| Crystal | Functional | ρ [g/cm^3] |
|---|---|---|
| non-crystalline magnesium aluminum titanium oxide (Mg₀.₅₈Al₀.₂₂Ti₀.₂O₁.₃₁) | an ML model of a learned potential | 3.31 |
| amorphous Al29Ga26La25Sc20 oxide | an ML model of a learned potential | 4.48 |